Properties predicted by machine learning (not calculations):

Calculations on orthorhombic BeIr$_2$ in Cmcm with ML-r2SCAN yield a hyperbolic spectral bandwidth Δ(ħω) of 0.00 eV.

Calculations on BaMg2RuSb in P4/mmm with ML-r2SCAN yield a hyperbolic spectral bandwidth Δ(ħω) of 0.00 eV.

With ML-r2SCAN, we obtain for monoclinic Ba$_2$CaPd$_6$Sn in C2/m a hyperbolic spectral bandwidth Δ(ħω) of 0.00 eV.

With ML-r2SCAN, we obtain for tetragonal As$_2$Si$_2$VZr in P4mm a hyperbolic spectral bandwidth Δ(ħω) of 0.00 eV.